At the ML-r2SCAN+rVV10 with HSE06 band edges level, Fm-3m HoS(100) on R-3m RbLuS2(10-14) (remark: this method failed a lab check; 4f levels left out) shows an electron injection barrier of 0.2 eV.
According to ML-r2SCAN+rVV10 with HSE06 band edges, a TaRu (110)/InGaZnO₄ (11-20) Schottky contact (remark: this method failed a lab check) has an electron injection barrier of -0.2 eV.
At the ML-r2SCAN with HSE06's shift level, amorphous Si60La32Zn8 oxide (remark: a learned potential made the glass; this method failed a lab check) shows an estimated Eg (Tauc) of 6.4 eV.
At the ML-DFT (r2SCAN) level, the (041) surface of Ga2RuPt5 [Pbam] shows an adsorption energy E_ads of H at the r2SCAN level of -0.7 eV.
At the ML-DFT (r2SCAN) level, ScTaSe4Sb2 [Amm2] shows an ωp of 3.2 eV.
At the ML-DFT (r2SCAN) level, a-(SnO₂)₀.₈₇₆(Al₂O₃)₀.₀₇₉(In₂O₃)₀.₀₄₅ (remark: a learned potential made the glass) shows a static relative permittivity of 14.
At the ML-DFT (r2SCAN) level, the (122) facet of AgTa₂Sc₁₈Zr₂ [Pnma] shows a vacuum work function of 3.4 eV.
According to ML-r2SCAN with HSE06 band edges, the La self-interstitial in LaAsO₄ [C2/c] (in the growth limit that most favours this defect) (remark: further charges may be stable) has a defect formation enthalpy with the Fermi energy at midgap of 4.6 eV.
At the ML-DFT (r2SCAN) level, largely disordered Au3Hf on amorphous Al2O3 with 2 O/nm² between them (remark: a learned potential made the glass; this method failed a lab check) shows an effective work function of 4.5 eV.
According to ML-hybrid DFT (HSE06), In5Ga2AlAs8 [P-4] has an estimated VBM–CBM gap of 0.9 eV.
At the ML model of the study of adsorption in HSE06 (starting from r2SCAN's structures) level, the (112) facet of AlGa₂Nb [I-4m2] shows a HSE06 adsorption energy of Cl of -1.5 eV.
At the ML-r2SCAN+rVV10 level, the (01-11) facet of SnNb₁₃As₃Se₇ [P3] shows a specific surface energy of 1.4 J m⁻².